film of Pd(111) on LiF(001) by ML-r²SCAN+rVV10 with HSE06 band edges -> E<sub>c</sub> − E<sub>F</sub> at the interface 6.60 eV
film of Sb(0001) on Zr-terminated CaZrO<sub>3</sub>(010) by ML-r²SCAN+rVV10 with HSE06 band edges -> E<sub>c</sub> − E<sub>F</sub> at the interface 3.02 eV
Rh(001) on La2O3(0001) (A-type sesquioxide structure) by ML-r²SCAN+rVV10 with HSE06 band edges -> E<sub>c</sub> − E<sub>F</sub> at the interface 2.49 eV
film of Os(0001) on LiYF<sub>4</sub>(112) by ML-r²SCAN+rVV10 with HSE06 band edges -> E<sub>c</sub> − E<sub>F</sub> at the interface 4.47 eV
film of Pt(001) on TiO2-terminated BaTiO<sub>3</sub>(001) by ML-r²SCAN+rVV10 with HSE06 band edges -> E<sub>c</sub> − E<sub>F</sub> at the interface 0.52 eV
film of Pt(001) on La<sub>2</sub>SiO<sub>5</sub>(−101) by ML-r²SCAN+rVV10 with HSE06 band edges -> E<sub>c</sub> − E<sub>F</sub> at the interface 3.66 eV
film of Ag(001) on BaWO<sub>4</sub>(101) by ML-r²SCAN+rVV10 with HSE06 band edges -> E<sub>c</sub> − E<sub>F</sub> at the interface 2.66 eV
film of Os(0001) on AlF<sub>3</sub>(11−20) by ML-r²SCAN+rVV10 with HSE06 band edges -> E<sub>c</sub> − E<sub>F</sub> at the interface 2.42 eV
film of V(110) on Sr-terminated SrZrO<sub>3</sub>(010) by ML-r²SCAN+rVV10 with HSE06 band edges -> E<sub>c</sub> − E<sub>F</sub> at the interface 0.80 eV
film of Pd(111) on ZnTiO<sub>3</sub>(0001) by ML-r²SCAN+rVV10 with HSE06 band edges -> E<sub>c</sub> − E<sub>F</sub> at the interface 2.63 eV
NiAl(110) on ZnF2(100) (rutile structure) by ML-r²SCAN+rVV10 with HSE06 band edges -> E<sub>c</sub> − E<sub>F</sub> at the interface 1.19 eV
film of Co(0001) on K-terminated KMgF<sub>3</sub>(001) by ML-r²SCAN+rVV10 with HSE06 band edges -> E<sub>c</sub> − E<sub>F</sub> at the interface 5.70 eV
Ti(0001) on SrO(001) (rock salt structure) by ML-r²SCAN+rVV10 with HSE06 band edges -> E<sub>c</sub> − E<sub>F</sub> at the interface 0.54 eV
film of Sb(0001) on LiTaO<sub>3</sub>(10−10) by ML-r²SCAN+rVV10 with HSE06 band edges -> E<sub>c</sub> − E<sub>F</sub> at the interface 1.78 eV
film of Cu<sub>3</sub>Au(111) on Sn-terminated SrSnO<sub>3</sub>(010) by ML-r²SCAN+rVV10 with HSE06 band edges -> E<sub>c</sub> − E<sub>F</sub> at the interface 1.11 eV
film of Fe(110) on diamond-structured C(111) by ML-r²SCAN+rVV10 with HSE06 band edges -> E<sub>c</sub> − E<sub>F</sub> at the interface 3.90 eV